Estimated by a model fitted to DFT

- CoSi(110)/Pd3B(001) interface: ML-estimated r2SCAN+rVV10 work of separation 3.3 J/m²
- MoGe2(001)/t-ZrO2(001) interface: ML-estimated r2SCAN+rVV10 (remark: this method failed a lab check: work of separation) work of separation 1.5 J/m²
- Al(100)/AgAlTe2(110) interface: ML-estimated r2SCAN+rVV10 (remark: this method failed a lab check: work of separation) work of separation 0.6 J/m²
- Nb3Sn(111)/Nb3Te(100) interface: ML-estimated r2SCAN+rVV10 work of separation 3.9 J/m²
- Ac(111)/cubic La(111) interface: ML-estimated r2SCAN+rVV10 work of separation 1.6 J/m²
- orthorhombic SrZrO3(001)/Sr2Ta2O7(010) interface: ML-estimated r2SCAN+rVV10 work of separation 1.1 J/m²
- Ni3C(11-23)/ZnF2(100) interface: ML-estimated r2SCAN+rVV10 (remark: this method failed a lab check: work of separation) work of separation 0.8 J/m²
- Ta3S2(010)/PaIr3(100) interface: ML-estimated r2SCAN+rVV10 work of separation 1.7 J/m²
- P63/mmc Lu(0001) on Fm-3m Cu(111): ML-estimated r2SCAN+rVV10 work of separation 3.5 J/m²
- interface between Na(110) and HfO2(001) (baddeleyite structure): ML-estimated r2SCAN+rVV10 (remark: this method failed a lab check: a work of adhesion's change between two substrates) work of separation 0.9 J/m²
- RuSb2(110)/Na2S(110) interface: ML-estimated r2SCAN+rVV10 work of separation 0.6 J/m²
- TaN(10-11) (P-62m)/NiS(11-20) interface: ML-estimated r2SCAN+rVV10 work of separation 2.3 J/m²